{"formula": "Ga2N4Sr3", "sg": "C2/c", "xc": "ML-DFT-r2SCAN", "rigidity modulus [GPa]": 55}
{"formula": "Bi3SiZr5", "sg": "P63/mcm", "xc": "ML-DFT-r2SCAN", "rigidity modulus [GPa]": 63}
{"formula": "Au2BaBiSb", "sg": "P4/nmm", "xc": "ML-r2SCAN+rVV10", "rigidity modulus [GPa]": 21.3}
{"formula": "Bi5La2Sn", "sg": "Cmmm", "xc": "ML-r2SCAN+rVV10", "rigidity modulus [GPa]": 15.2}
{"formula": "CrSe6Zr3", "sg": "P-31c", "xc": "ML-DFT-r2SCAN", "rigidity modulus [GPa]": 37.3}
{"formula": "Lu2NdNi6PtSi6", "sg": "P-6m2", "xc": "ML-DFT-r2SCAN", "rigidity modulus [GPa]": 77}
{"formula": "Ac2S7Sn2", "sg": "P-1", "xc": "ML-DFT-r2SCAN", "rigidity modulus [GPa]": 18.4}
{"formula": "InK8O32Sr8V7", "sg": "P1", "xc": "ML-DFT-r2SCAN", "rigidity modulus [GPa]": 28.8}